Within ML-r2SCAN+rVV10, monolayer ZrS2 on VS2 is found to have an unrelaxed work of adhesion of 0.25 J/m².
Within ML-r2SCAN+rVV10, the Bi2Se3 monolayer/Mo(111) interface is found to have an unrelaxed work of adhesion of 4.45 J/m².
the ZrS2 monolayer/ZrSiTe interface was studied in ML-r2SCAN+rVV10, where its unrelaxed work of adhesion equals 0.26 J/m².
the BiOBr monolayer/1T-TaSe2 interface was studied in ML-r2SCAN+rVV10, where its unrelaxed work of adhesion equals 0.23 J/m².
Within ML-r2SCAN+rVV10, the PtSe2 monolayer/Cd(10-10) interface is found to have an unrelaxed work of adhesion of 0.50 J/m².
Within ML-r2SCAN+rVV10, the HfSe2 monolayer/Mo(110) interface is found to have an unrelaxed work of adhesion of 1.57 J/m².
the α-In2Se3 monolayer (octahedral In down)/NiSi2(110) interface was studied in ML-r2SCAN+rVV10, where its unrelaxed work of adhesion equals 0.71 J/m².
the ZrSe2 monolayer/PdBi2 interface was studied in ML-r2SCAN+rVV10, where its unrelaxed work of adhesion equals 0.46 J/m².
Within ML-r2SCAN+rVV10, the InSe monolayer/Pd(110) interface is found to have an unrelaxed work of adhesion of 1.36 J/m².
monolayer ZrNCl on TiTe2 was studied in ML-r2SCAN+rVV10, where its unrelaxed work of adhesion equals 0.22 J/m².
Within ML-r2SCAN+rVV10, the GeSe monolayer/HfTe2 interface is found to have an unrelaxed work of adhesion of 0.31 J/m².
the GaS monolayer/Bi(01-12) interface was studied in ML-r2SCAN+rVV10, where its unrelaxed work of adhesion equals 0.27 J/m².
Within ML-r2SCAN+rVV10, the WSi2N4 monolayer/Au(110) interface is found to have an unrelaxed work of adhesion of 0.51 J/m².
Within ML-r2SCAN+rVV10, the WSi2N4 monolayer/Ag(100) interface is found to have an unrelaxed work of adhesion of 0.43 J/m².
monolayer Bi2Te3 on Nb(100) was studied in ML-r2SCAN+rVV10, where its unrelaxed work of adhesion equals 4.19 J/m².
Within ML-r2SCAN+rVV10, monolayer antimonene on Ti(10-11) is found to have an unrelaxed work of adhesion of 3.66 J/m².
the GaTe monolayer/Ni(100) interface was studied in ML-r2SCAN+rVV10, where its unrelaxed work of adhesion equals 1.36 J/m².
Within ML-r2SCAN+rVV10, monolayer MoSSe (S side down) on Mo(100) is found to have an unrelaxed work of adhesion of 2.81 J/m².
monolayer PdS2 on IrO2(110) was studied in ML-r2SCAN+rVV10, where its unrelaxed work of adhesion equals 0.80 J/m².
Within ML-r2SCAN+rVV10, the BiOI monolayer/Ti(10-11) interface is found to have an unrelaxed work of adhesion of 1.37 J/m².
the PdS2 monolayer/NiAl(110) interface was studied in ML-r2SCAN+rVV10, where its unrelaxed work of adhesion equals 1.73 J/m².
Within ML-r2SCAN+rVV10, the GeS monolayer/Mg(0001) interface is found to have an unrelaxed work of adhesion of 0.69 J/m².
Within ML-r2SCAN+rVV10, the α-In2Se3 monolayer (tetrahedral In down)/VSe2 interface is found to have an unrelaxed work of adhesion of 0.24 J/m².
Within ML-r2SCAN+rVV10, the ZrNCl monolayer/Cu(110) interface is found to have an unrelaxed work of adhesion of 0.51 J/m².
Within ML-r2SCAN+rVV10, monolayer PdSe2 on Td-WTe2 is found to have an unrelaxed work of adhesion of 0.28 J/m².
Within ML-r2SCAN+rVV10, the MoSe2 monolayer/Ir(110) interface is found to have an unrelaxed work of adhesion of 1.62 J/m².
Within ML-r2SCAN+rVV10, monolayer GaS on ZrC(100) is found to have an unrelaxed work of adhesion of 0.50 J/m².
the MoSi2N4 monolayer/WSi2(110) interface was studied in ML-r2SCAN+rVV10, where its unrelaxed work of adhesion equals 0.39 J/m².
Within ML-r2SCAN+rVV10, the GaS monolayer/TiN(100) interface is found to have an unrelaxed work of adhesion of 0.70 J/m².
Within ML-r2SCAN+rVV10, the WS2 monolayer/TiN(100) interface is found to have an unrelaxed work of adhesion of 0.66 J/m².
the BiOCl monolayer/WSi2(110) interface was studied in ML-r2SCAN+rVV10, where its unrelaxed work of adhesion equals 0.50 J/m².